Estimated by a model fitted to DFT

| Formula | Functional | Interfacial work of separation [J m-2] |
|---|---|---|
| Ti3Al(0001)/PrMg(110) stack | ML-r2SCAN+rVV10 | 2.4 |
| Nb4N5(100)/Mo2B(101) stack | ML-r2SCAN+rVV10 | 3.2 |
| TaAs(001)/ZrSi2(010) stack | ML-r2SCAN+rVV10 | 4 |
| fcc Co(110)/NbC(100) stack | ML-r2SCAN+rVV10 | 2.9 |